compound; symmetry; case; functional; remark; result
interface between crystalline MoTa and HfO₂; -; -; ML-r²SCAN; "a learned potential made the glass; this method failed a lab check"; effective work function (EWF) 3.9 eV
monolayer SnSe on Rh(110); -; -; ML-r²SCAN+rVV10 with HSE06 band edges; this method failed a lab check; electron barrier height 0.6 eV
interface between Sb₃Zr and Al₂O₃; -; -; ML-r²SCAN; "a learned potential made the glass; this method failed a lab check"; effective work function (EWF) 4.5 eV
Pt3H; P6322; (0001) surface; an ML model of the study of adsorption in HSE06+D4 (starting from r²SCAN's structures); -; adsorption energy of oxygen from HSE06 with the D4 dispersion correction 0.9 eV
(103) LaSiBi₄ surface; P4mm; -; ML-r²SCAN+rVV10; -; work function φ 4.0 eV
UMgGa; Pnma; -; ML-r²SCAN; -; intraband plasma frequency 1.5 eV
GePO₃N; P1; -; ML-HSE06; -; estimated bandgap 5.7 eV
interface between PtCoO₂ and Ge(110); -; -; ML-r²SCAN with HSE06 band edges; this method failed a lab check; electron barrier height 0.3 eV
Bi(OH)Ge·2H₂O; Cm; -; ML-optB86b-vdW; -; estimated bandgap 1.9 eV
melt-quenched amorphous Si₂₈.₉La₈.₂O₄₈.₄N₁₄.₅; -; -; ML-HSE06; a learned potential made the glass; estimated E_gap (incl. tail states) 4.6 eV
GdAl₄B₄; P4₂/n; -; ML-r²SCAN; -; modulus of rigidity (G) 96 GPa
Mg₂PoS; I-42d; S vacancy defect; ML-DD-RSH-CAM; further charges may be stable; (0/1−) level relative to the valence band maximum 2.8 eV
I4/mmm Pt2Si(101) on Im-3 RhSb3(110); -; -; ML-r²SCAN+rVV10 with HSE06 band edges; this method failed a lab check; electron barrier height 0.6 eV
ordered TaTe₁.₇₅S₀.₂₅At; I-43m; -; ML-r²SCAN; -; compression modulus 21 GPa
melt-quenched amorphous gallium-silicon-sulfur (8 at.% Ga, 29 at.% Si and 63 at.% S); -; -; ML-r²SCAN+D3; a learned potential made the glass; energy of formation (E_form) -0.6 eV per atom
Sr₄OBr₆; P6₃mc; -; ML-r²SCAN+rVV10; -; estimated bandgap 5.0 eV